Estimates from a network trained on simulations for known or invented materials (not simulated directly)

crystal; space group; theory; hole mass [m_e]
cesium hexafluorotitanate; #164; ML-DFT-r2SCAN; 21.6
potassium copper chromium fluoride (K2CuCrF6); #225; ML-r2SCAN+U; 4.0
Ge7H5I2O2Mo; #13; ML-r2SCAN+rVV10; 1.46
Cs3PaF8; I4/mmm; ML-DFT-r2SCAN; 10.6